These notes report only estimates from a machine-learned model of what the named methods would give, not calculations or measurements. Some random noise has been added.

Evaluating the segregation energy (final minus initial energy as the dopant leaves the semiconductor interior for the best interface site) for a single Co interstitial at the junction of Ga and SiGe(110) (remark: an idealized interface) with ML-estimated r2SCAN meta-GGA gives -2.8 eV.
Within the ML-estimated r2SCAN meta-GGA approximation, the bulk-to-interface segregation energy for one Au atom in an interstitial position at the junction of TaV2 and Si(110) (remark: an idealized interface) takes the value -3.3 eV.
We consider an interstitial Zn atom in the interfacial region of Rh/Si(001) (remark: an idealized interface), for which the ML-estimated r2SCAN meta-GGA interface segregation energy (lowest-energy interface site minus semiconductor bulk site) is -1.9 eV.
In the case of one Zn atom in an interstitial position at the buried interface of Pd2Si-covered SiGe(110) (remark: an idealized interface), the segregation energy (final minus initial energy as the dopant leaves the semiconductor interior for the best interface site) from ML-estimated r2SCAN meta-GGA is -2.3 eV.
Within ML-estimated r²SCAN+rVV10, the relaxed adhesion energy (work per area to split the interface, minimized over which surface keeps the impurity) for an interface holding S at a dose of 3.5e14 cm^-2 between Ta(110) and Pd2Si(10-11) (Fe2P type) (remark: this method has passed no lab check, and failed one on pairs that react) comes to about 1.8 J m-2.
Entry for the Sc_i defect at the interface that Si(111) forms with Sc5Si3 (remark: an idealized interface): ML-estimated r2SCAN meta-GGA interface segregation energy (lowest-energy interface site minus semiconductor bulk site) = -2.0 eV.
Density functional theory with ML-estimated r2SCAN meta-GGA puts the interface segregation energy (referenced to the dopant inside the semiconductor, negative if the best interface site attracts it) for a single Co interstitial at the interface between Ga and SiGe(110) (remark: an idealized interface) at -2.2 eV.
Property: pair binding energy (neutral defects, > 0 is attractive); system: Pd_i–C_Zn in Se1 Zn1; ML-estimated HSE06 hybrid DFT value: 2.2 eV.
The ML-estimated r2SCAN meta-GGA value of the interfacial work of separation (both surfaces relaxed, impurity retained by the one that binds it more strongly) for the Ag(111)/HfO2(111) (baddeleyite structure) junction incorporating Al impurities at 2.1e14 cm⁻² (remark: not checked against measurements) is 0.87 J m-2.
In the ML-estimated HSE06 hybrid DFT description of the C-Fe pair (C_O–Fe_Sc) in cubic Sc₂O₃, the association energy (positive = bound) for neutral pair from neutral constituents is 2.7 eV.
The ML-estimated r2SCAN meta-GGA data give the segregation energy for B on the Si sublattice at the interface between Ti3Rh5 and Si(111) (remark: an idealized interface) as about -1.0 eV.
Method: ML-estimated r2SCAN meta-GGA; property: solute segregation energy (energy with the dopant at its preferred interface site less that with it in the semiconductor); structure: an interface between GdSi2 (ThSi2 type) and Si(110) containing one H atom in an interstitial position (remark: an idealized interface); value: about -1.6 eV.
The predicted binding energy of the complex (positive if bound) for neutral pair from neutral constituents for the S–Se complex (S_i–Se_S) in zinc-blende ZnS, using ML-estimated HSE06 hybrid DFT, is about 0.5 eV.
Here the binding energy of the complex for neutral pair from neutral constituents (positive = bound) for the complex formed by F on a lattice site and Te on a lattice site in Si-I is given by ML-estimated HSE06 hybrid DFT as 1.9 eV.
For vanadium on a lattice site next to S on a lattice site in Ge, the ML-estimated HSE06 hybrid DFT binding energy for neutral pair from neutral constituents (positive means attraction) is 1.7 eV.
